Values estimated by a neural network for known or invented materials.

Crystal	Method	Interface energy [J m-2]
VCoSi on AlSb(001)	ML-r2SCAN	1.7